Ga2AsP(001) [zincblende (100)] deposited on RuSi(100) by ML-r²SCAN+rVV10 with HSE06 band edges -> valence offset (film less substrate) -0.29 eV
MgO(100) deposited on CuGaSe2(103) by ML-r²SCAN+rVV10 with HSE06 band edges -> valence offset (film less substrate) -1.58 eV
InS(010) deposited on Sc2O3(100) by ML-r²SCAN+rVV10 with HSE06 band edges -> valence offset (film less substrate) 2.21 eV
HfS3(001) deposited on CuGaSe2(101) by ML-r²SCAN+rVV10 with HSE06 band edges -> valence offset (film less substrate) -1.13 eV